crystal, symmetry, theory, hole mass [m_e]
Rb2KBP2, C2/c, ML-r²SCAN+rVV10, 2.06
Cs3Na8Tl3Cl20, P21/c, ML-r²SCAN+rVV10, 9.3
NaMg2Zn2AgF12, C2/c, ML-r²SCAN, 9.5
NdGa3(BS3)4, R32, ML-r²SCAN, 3.5
GaTi3O6, Pna21, ML-r²SCAN+U, 8.5
Ba2SF2, I4/mmm, ML-r²SCAN+rVV10, 1.61
NaHgCl3, Pm-3m, ML-r²SCAN+rVV10, 0.90
Sr(HSO3)2, P21/c, ML-r²SCAN, 9.3